# Neural-network predictions for known or invented materials

NiAl (110) in contact with MoN (10−11); ML-r²SCAN+rVV10 (remark: this method failed a lab check); work of separation W_sep 3.02 J/m²
Os(0001) on Ta2Si(101) (CuAl2 structure); ML-r²SCAN+rVV10 (remark: this method failed a lab check); work of separation W_sep 5.27 J/m²
Al(111) on NaTaO3(120) (orthorhombic perovskite structure); ML-r²SCAN+rVV10 (remark: this method failed a lab check); work of separation W_sep 0.82 J/m²
Zn (0001) in contact with bixbyite-type In2O3 (110); ML-r²SCAN+rVV10 (remark: this method failed a lab check); work of separation W_sep 1.19 J/m²
Os (0001) in contact with Ta2C (0001); ML-r²SCAN+rVV10 (remark: this method failed a lab check); work of separation W_sep 6.40 J/m²
La (111) in contact with corundum-type Al2O3 (01−12); ML-r²SCAN+rVV10 (remark: this method failed a lab check); work of separation W_sep 1.67 J/m²
In(101) on Pd-ended PdCoO2(0001) (delafossite structure); ML-r²SCAN+rVV10 (remark: this method failed a lab check); work of separation W_sep 3.70 J/m²
Tl (0001) in contact with LiYF4 (112); ML-r²SCAN+rVV10 (remark: this method failed a lab check); work of separation W_sep 0.27 J/m²
CuAu (101) in contact with Ti2N (110); ML-r²SCAN+rVV10 (remark: this method failed a lab check); work of separation W_sep 3.18 J/m²
Pt (001) in contact with Si-ended W5Si3 (110); ML-r²SCAN+rVV10 (remark: this method failed a lab check); work of separation W_sep 4.58 J/m²
Cu (111) in contact with CeO2 (110); ML-r²SCAN+rVV10 (remark: this method failed a lab check); work of separation W_sep 1.22 J/m²
Sb(0001) on Sr-ended SrHfO3(101) (orthorhombic perovskite structure); ML-r²SCAN+rVV10 (remark: this method failed a lab check); work of separation W_sep 0.37 J/m²
CoAl (110) in contact with InTaO4 (010); ML-r²SCAN+rVV10 (remark: this method failed a lab check); work of separation W_sep 1.68 J/m²
Pt (111) in contact with LiYF4 (101); ML-r²SCAN+rVV10 (remark: this method failed a lab check); work of separation W_sep 0.47 J/m²
Ru(0001) on B-ended NbB2(0001) (aluminium diboride structure); ML-r²SCAN+rVV10 (remark: this method failed a lab check); work of separation W_sep 4.94 J/m²
RuAl (110) in contact with Sb2O3 (100); ML-r²SCAN+rVV10 (remark: this method failed a lab check); work of separation W_sep 0.82 J/m²